Surrogate-model predictions for real and hypothetical materials (not first-principles results):

With ML-r2SCAN, we obtain for orthorhombic Sr3Ga2O6 [Cmce] (remark: without LO-TO splitting) a highest optical phonon frequency at Γ of 745 cm⁻¹.

With ML-r2SCAN, we obtain for orthorhombic TiNbRu(130) [Cmcm] a WF of 3.81 eV.

Calculations on monoclinic MnHf2S4 [C2/m] with ML-r2SCAN+rVV10 yield a predicted energy gap of 0.00 eV.

Calculations on orthorhombic TiW4C5(011) [Amm2] with ML-r2SCAN yield a specific surface energy of 3.48 J/m^2.

Calculations on triclinic RhCuGe24Si32P6 [P1] with ML-HSE06 yield a predicted energy gap of 0.32 eV.

With ML-r2SCAN, we obtain for tetragonal BaBeSi [P4/nmm] a predicted energy gap of 0.00 eV.

With ML-r2SCAN+rVV10, we obtain for the Ru(0001)/NaTaO3(010) interface (remark: this method failed a lab check) an interface separation energy of 0.74 J/m^2.

Calculations on the Au(001)/Sb2O3(100) interface with ML-r2SCAN+rVV10 with HSE06 band edges yield a Φ_Bn of 1.47 eV.

Calculations on TeP4SeO16 [P6322] with ML-r2SCAN+rVV10 yield a hole effective mass of 4.8 m_0.

Calculations on monoclinic Tb4Cu2O7 [C2/m] with ML-r2SCAN (remark: without LO-TO splitting) yield a highest optical phonon frequency at Γ of 687 cm⁻¹.

Calculations on the cubic GaAs(110)/scheelite-type CaZnF4(001) interface with ML-r2SCAN+rVV10 with HSE06 band edges yield a valence-band edge of GaAs above that of CaZnF4 of 5.64 eV.

Calculations on monoclinic AgZnCoF6 [C2/c] with ML-r2SCAN+U yield a shear modulus of elasticity of 16.7 GPa.

Calculations on melt-quenched amorphous Si-Ta-O (cation ratio Si:Ta = 63:37) with ML-r2SCAN (remark: a learned potential made the glass) yield a formation energy of -2.93 eV/atom.

Calculations on monolayer Sb2Te3 on NiTe2 with ML-r2SCAN+rVV10 with HSE06 band edges (remark: this method failed a lab check) yield a Φ_Bn of 0.04 eV.

With ML-r2SCAN, we obtain for orthorhombic BaSrIn2Se5(010) [Pbca] a specific surface energy of 0.47 J/m^2.

With ML-r2SCAN+rVV10, we obtain for the Ce(111)/SrVO3(110) interface (remark: this method failed a lab check) an interface separation energy of 2.58 J/m^2.

With ML-r2SCAN, we obtain for monoclinic Ba3Au2Ga4(20-1) [C2/m] a WF of 2.64 eV.

With ML-r2SCAN, we obtain for melt-quenched amorphous Ti28.6Si8.1O43N20.3 (remark: a learned potential made the glass) a formation energy of -2.21 eV/atom.

With ML-r2SCAN, we obtain for Na4SnSi2Se6 [C2] a ΔE_f of -0.94 eV/atom.

Calculations on monoclinic CaFe2F10(100) [Pc] (from the bulk band edges) with ML-r2SCAN+U+rVV10 yield a VBM depth below vacuum of 9.62 eV.

Calculations on tetragonal Ca2IrAuC [P4/mmm] with ML-r2SCAN yield a shear modulus of elasticity of 44.6 GPa.

With ML-r2SCAN, we obtain for triclinic Ba2Sr6Hf3Sb3AsO24(001) [P-1] a VBM depth below vacuum of 4.82 eV.

Calculations on trigonal La6Sm3Mn6Ga6Ge8 [P3m1] with ML-r2SCAN yield a bulk modulus B of 71 GPa.

Calculations on hexagonal ScV7Re3Si4C4 [P63/mmc] with ML-r2SCAN yield a bulk resistivity at room temperature of 76 micro-ohm cm.